Output of a DFT surrogate for possibly hypothetical materials (not simulated directly).

compound & space group & functional & unscreened plasma energy of free electrons [eV] \\
\hline
Al$_{8}$Fe$_{3}$Pd$_{8}$Pt$_{3}$Rh$_{8}$ & P4/mmm & ML-DFT (r2SCAN) & 4.02 \\